ML estimates for materials that may not exist

Calculations on P-3m1 ZrSe2(0001) on C2/m SrBi2O4(100) with ML-r2SCAN+rVV10 with HSE06 band edges yield an E_v(film) - E_v(substrate) of 0.02 eV.
Calculations on the Cr₂O₃(0001)/KErTe₂(101̄4) interface with ML-r2SCAN+rVV10 with HSE06 band edges (remark: 4f levels left out) yield an E_v(film) - E_v(substrate) of -2.29 eV.
With ML-r2SCAN+rVV10 with HSE06 band edges, we obtain for the ZnSe(110)/MgMoN₂(101̄2) interface an E_v(film) - E_v(substrate) of -1.34 eV.
Calculations on the MgS(100)/SiO₂(101) [P4₁2₁2] interface, coincidence cell 2 with ML-r2SCAN+rVV10 with HSE06 band edges yield an E_v(film) - E_v(substrate) of 2.33 eV.
With ML-r2SCAN+rVV10 with HSE06 band edges, we obtain for the BaI₂(001)/HfO₂(001) [Pbca] interface, coincidence cell 2 an E_v(film) - E_v(substrate) of 2.28 eV.
With ML-r2SCAN+rVV10 with HSE06 band edges, we obtain for the ZnSnAs₂(110)/GaSb(111)A interface an E_v(film) - E_v(substrate) of -0.35 eV.
Calculations on Ibam Na3AgO2(110) on F-43m AlP(100) with ML-r2SCAN+rVV10 with HSE06 band edges yield an E_v(film) - E_v(substrate) of -0.24 eV.
Calculations on the ScPO₄(100)/ZnRh₂O₄(100) interface with ML-r2SCAN+rVV10 with HSE06 band edges yield an E_v(film) - E_v(substrate) of -1.94 eV.